Fm-3m Ag(111) on P-62m SrAs(10-10) by ML-r2SCAN+rVV10 with HSE06 band edges (remark: this method failed a lab check) -> electron barrier -0.02 eV
IrO2(100)/SrIn2P2(10-10) interface by ML-r2SCAN+rVV10 with HSE06 band edges (remark: this method failed a lab check) -> electron barrier 1.36 eV
I4/mmm TaNi2(110) on C2/m In2Ge2O7(010) by ML-r2SCAN+rVV10 with HSE06 band edges (remark: this method failed a lab check) -> electron barrier 0.15 eV
Fm-3m Ag(100) on Fd-3m ZnAl2O4(110) by ML-r2SCAN+rVV10 with HSE06 band edges (remark: this method failed a lab check) -> electron barrier 2.33 eV
Ni2Si(101)/MgGeO3(110) interface by ML-r2SCAN+rVV10 with HSE06 band edges (remark: this method failed a lab check) -> electron barrier 0.59 eV
TbZn(111)/As2O5(100) interface by ML-r2SCAN+rVV10 with HSE06 band edges (remark: this method failed a lab check; 4f levels left out) -> electron barrier -0.09 eV
W2B(001)/Sr4P2O(001) interface by ML-r2SCAN+rVV10 with HSE06 band edges (remark: this method failed a lab check) -> electron barrier -0.04 eV
Fm-3m Co2MnAl(100) on F-43m BAs(110) by ML-r2SCAN+rVV10 with HSE06 band edges (remark: this method failed a lab check) -> electron barrier 1.33 eV
Pa-3 PdSb2(100) on F-43m BAs(110) by ML-r2SCAN+rVV10 with HSE06 band edges (remark: this method failed a lab check) -> electron barrier 1.53 eV
FeAl3Si2(001)/HfSiO4(100) interface, coincidence cell 4 by ML-r2SCAN+rVV10 with HSE06 band edges (remark: this method failed a lab check) -> electron barrier 1.93 eV
Dy(0001)/CaPdF6(11-20) interface by ML-r2SCAN+rVV10 with HSE06 band edges (remark: this method failed a lab check; 4f levels left out) -> electron barrier 0.85 eV
Co2MnSn(100)/CdP2(010) interface by ML-r2SCAN+rVV10 with HSE06 band edges (remark: this method failed a lab check) -> electron barrier 1.21 eV
HfC(100)/AlSb(100) interface by ML-r2SCAN+rVV10 with HSE06 band edges (remark: this method failed a lab check) -> electron barrier 1.35 eV
PtCoO2(0001)/monoclinic Al2O3(100) interface by ML-r2SCAN+rVV10 with HSE06 band edges (remark: this method failed a lab check) -> electron barrier 2.44 eV
WC(11-20)/MnF2(101) interface by ML-r2SCAN+rVV10 with HSE06 band edges (remark: this method failed a lab check) -> electron barrier 2.37 eV
Ta2N(0001)/ZnSe(110) interface by ML-r2SCAN+rVV10 with HSE06 band edges (remark: this method failed a lab check) -> electron barrier 0.26 eV
P4/mmm TiAl(001) on F-43m GaAs(110) by ML-r2SCAN+rVV10 with HSE06 band edges (remark: this method failed a lab check) -> electron barrier 0.53 eV
Pnma NiSi(001) on Pnma LaGaO3(100), fit 2 by ML-r2SCAN+rVV10 with HSE06 band edges (remark: this method failed a lab check) -> electron barrier 1.58 eV
Pm-3m NbRh3(110) on Ibam Ba2ZnBi2(011) by ML-r2SCAN+rVV10 with HSE06 band edges (remark: this method failed a lab check) -> electron barrier 0.27 eV
Nb2AlC(0001)/SrMg2As2(0001) interface by ML-r2SCAN+rVV10 with HSE06 band edges (remark: this method failed a lab check) -> electron barrier 0.24 eV
P-3m1 Ag2F(10-10) on P63mc ZnS(0001)A [4H polytype] by ML-r2SCAN+rVV10 with HSE06 band edges (remark: this method failed a lab check) -> electron barrier 2.09 eV
TaSe3(10-2)/TaON(100) interface by ML-r2SCAN+rVV10 with HSE06 band edges (remark: this method failed a lab check) -> electron barrier 0.65 eV
Li(100)/AlWO4(20-1) interface by ML-r2SCAN+rVV10 with HSE06 band edges (remark: this method failed a lab check) -> electron barrier 0.32 eV
TaN(10-10) (P-62m)/Mg4Nb2O9(0001) interface by ML-r2SCAN+rVV10 with HSE06 band edges (remark: this method failed a lab check) -> electron barrier 0.53 eV